crystal	space group	method	shear elastic modulus [GPa]
monoclinic K2LiPaS4	P2/m	ML-r2SCAN+rVV10	21
Ti2Rh2Pt	R-3m	ML-r²SCAN	66
tetragonal GaZrSiO4(PO4)	I-4m2	ML-r²SCAN	96
tetragonal SrZnPF	P4/nmm	ML-r2SCAN+rVV10	41
monoclinic PbHBrF2	P21/m	ML-r²SCAN	12
monoclinic Sn4O3Te	Pm	ML-r2SCAN+rVV10	20
ZnPO3F	P-1	ML-r²SCAN	22
tetragonal SrAu2O4	I41/a	ML-r²SCAN	47
rhombohedral Hf2GeSe2	R-3m	ML-r2SCAN+rVV10	28
triclinic RuO2Te	P-1	ML-r2SCAN+U	40
PrOs4As12	Im-3	ML-r²SCAN	90
orthorhombic Y11Zr3Ni2P14	Cmmm	ML-r²SCAN	65
Y2MgAu4In	P4/mmm	ML-r²SCAN	23
tetragonal C2Cr3Sb2S2	I4/mmm	ML-r²SCAN	39
orthorhombic BaMg6	Pnma	ML-r²SCAN	17
rhombohedral InCrO3	R-3	ML-r²SCAN	86
orthorhombic CsZn2CoMn2O8	C2221	ML-r2SCAN+U	40
rhombohedral LaAcCu2O6	R32	ML-r2SCAN+U+rVV10	73
monoclinic SrCoO3	C2/c	ML-r²SCAN	44
orthorhombic CrCo2Os	Cmcm	ML-PBEsol	190
triclinic Ba3Ag4SeF18	P1	ML-r²SCAN	16
cubic Ca3LaTiSe5	F-43m	ML-r2SCAN+rVV10	30
GaIrO4	P21/c	ML-r²SCAN	107
Cs3VS4	Pnma	ML-PBEsol	7
tetragonal Mn3Ni12Ga	P4/mmm	ML-r²SCAN	98
monoclinic ZrB4N4	P2/c	ML-r²SCAN	129
LaY7V8O32	I-4	ML-r²SCAN	58
Sr8Sb4OH2	I4/mmm	ML-r2SCAN+rVV10	29
rhombohedral MnCr6FeB3	R-3	ML-r²SCAN	145
rhombohedral LiAl2NbN4	R-3	ML-PBEsol	54
trigonal In14Cu14Bi8Sb3	P-3	ML-r²SCAN	23
monoclinic NiAu3O6	C2/c	ML-r2SCAN+U	33